Surrogate-model predictions

1. m-HfO2, Mo–Al defect pair (Mo_Hf–Al_Hf): surrogate HSE (remark: shallow levels aren't counted) (+/0) donor level above the valence band 2.93 eV